Machine-learning estimates, not calculations

Formula	Method	Work of separation [J/m²]
R-3m CuRhO2(10-14) on I-42d CdSnAs2(101)	estimated r2SCAN+rVV10	1.16
Pd(111)/InBi(102)	estimated r2SCAN+rVV10	2.41